According to ML-DFT-r2SCAN, CuO₄Zn₃ (Pmn2₁, #31) has an average phonon frequency ⟨ω⟩ of 307 1/cm. At the ML-DFT-r2SCAN level, BaGeO₆Te (P312, #149) shows an average phonon frequency ⟨ω⟩ of 386 1/cm.